Li<sub>2</sub>Hf<sub>2</sub>O<sub>5</sub> (lithium hafnium oxide) (space group #11), (001) slab | ML-r²SCAN+rVV10 | γ<sub>surf</sub>: 0.77 J/m2
non-crystalline Se-Ge-Te (26 at.% Ge and 21 at.% Te, balance Se) | ML-r²SCAN+rVV10 (remark: a learned potential made the glass) | formation energy E<sub>f</sub>: -0.12 eV per atom
NiAl(110) on Si-ended La2SiO5(010) (X1 oxyorthosilicate structure) | ML-r²SCAN+rVV10 with HSE06 band edges | Schottky barrier to the conduction band: 2.05 eV
film of Nb<sub>3</sub>Au on diamond (110) | ML-DFT-r2SCAN | interfacial energy γ: 3.25 J/m2
C<sub>12</sub>F<sub>30</sub>O<sub>4</sub>Sr<sub>4</sub> (space group #2) | ML-DFT-HSE06 | estimated E<sub>g</sub>: 6.30 eV
CoGaAlS<sub>4</sub> (cobalt gallium aluminum sulfide) (space group #91) | ML-DFT-r2SCAN | total (electronic + ionic) dielectric constant: 12.2
C<sub>18</sub>H<sub>12</sub>MnN<sub>2</sub>O<sub>4</sub> (space group #2) | ML-DFT-HSE06 | estimated E<sub>g</sub>: 2.54 eV
1L SnS contacted by Ru (10-11) | ML-r²SCAN+rVV10 | rigid work of separation: 3.18 J/m2